Machine-learning estimates, not calculations

orthorhombic perovskite NaMgF3(010) on top of orthorhombic Bi2GeO5(100); ML-r²SCAN+rVV10; work per unit area to separate the interface into two free surfaces: 1.18 J/m²
cubic BaSnO3(110) on top of cubic Mg2Sn(110); ML-r²SCAN+rVV10; work per unit area to separate the interface into two free surfaces: 1.91 J/m²
face-centered cubic Au(110) on top of rhombohedral Ca2PI(10-14); ML-r²SCAN+rVV10 (remark: this method failed a lab check: work of separation); work per unit area to separate the interface into two free surfaces: 1.47 J/m²
Cmcm NbB(001) on P63/mmc Cr2AlC(0001); ML-r²SCAN+rVV10; work per unit area to separate the interface into two free surfaces: 4.67 J/m²
D8m W5Si3(100) on top of FeSi-type PdGa(100); ML-r²SCAN+rVV10; work per unit area to separate the interface into two free surfaces: 2.76 J/m²
I-4 Ni3P(110) on P4/mbm Nb3B2(100); ML-r²SCAN+rVV10; work per unit area to separate the interface into two free surfaces: 3.91 J/m²
P21/m HfTe3(001) on P63/mmc AuSn(0001); ML-r²SCAN+rVV10; work per unit area to separate the interface into two free surfaces: 0.81 J/m²
cubic SrPd2(111) on top of B2 YbIn(111); ML-r²SCAN+rVV10; work per unit area to separate the interface into two free surfaces: 2.28 J/m²
hexagonal Ta2AlC(0001) on top of body-centered cubic Nb(110); ML-r²SCAN+rVV10; work per unit area to separate the interface into two free surfaces: 5.5 J/m²
L12 ScRh3(110) on top of tetragonal Cr5B3(101); ML-r²SCAN+rVV10; work per unit area to separate the interface into two free surfaces: 5.5 J/m²
Cmcm NiB(111) on P4/nmm NdOBr(001); ML-r²SCAN+rVV10 (remark: this method failed a lab check: work of separation); work per unit area to separate the interface into two free surfaces: 0.29 J/m²
hexagonal WC(10-10) on top of MAX-phase Ti2GaN(0001); ML-r²SCAN+rVV10; work per unit area to separate the interface into two free surfaces: 6.48 J/m²
P312 SrGeTeO6(11-22) on F-43m GaSb(111)B; ML-r²SCAN+rVV10; work per unit area to separate the interface into two free surfaces: 1.29 J/m²
P63/mmc V2AlC(0001) on R-3m KErTe2(10-14); ML-r²SCAN+rVV10 (remark: this method failed a lab check: work of separation); work per unit area to separate the interface into two free surfaces: 1.81 J/m²
rhombohedral NaRhO2(10-14) on top of SiO2(001) [P41212]; ML-r²SCAN+rVV10; work per unit area to separate the interface into two free surfaces: 1.64 J/m²
cubic ScAl3(111) on top of SiO2(101) [I-42d]; ML-r²SCAN+rVV10 (remark: this method failed a lab check: work of separation); work per unit area to separate the interface into two free surfaces: 2.09 J/m²
rutile-type RuO2(100) on top of rock-salt ThGe(100); ML-r²SCAN+rVV10; work per unit area to separate the interface into two free surfaces: 3.03 J/m²
cubic ScS(100) on top of tetragonal Sr2ZnN2(001); ML-r²SCAN+rVV10 (remark: this method failed a lab check: work of separation); work per unit area to separate the interface into two free surfaces: 2.15 J/m²
C2/m CoGe(001) on Pm-3m SrHg(111); ML-r²SCAN+rVV10; work per unit area to separate the interface into two free surfaces: 2.16 J/m²
hexagonal Zr(10-10) on top of C49 ZrSi2(001); ML-r²SCAN+rVV10; work per unit area to separate the interface into two free surfaces: 3.43 J/m²
hexagonal LaCu2(10-11) on top of hexagonal Mg(10-10); ML-r²SCAN+rVV10; work per unit area to separate the interface into two free surfaces: 1.8 J/m²
P63/m Ti3Se4(10-10) on I4/mmm Sr4P2O(001); ML-r²SCAN+rVV10 (remark: this method failed a lab check: work of separation); work per unit area to separate the interface into two free surfaces: 1.08 J/m²
Fm-3m ZrN(100) on Fm-3m LaSe(100); ML-r²SCAN+rVV10; work per unit area to separate the interface into two free surfaces: 0.92 J/m²
face-centered cubic Pt(110) on top of tetragonal PrOCl(001); ML-r²SCAN+rVV10 (remark: this method failed a lab check: work of separation); work per unit area to separate the interface into two free surfaces: 0.89 J/m²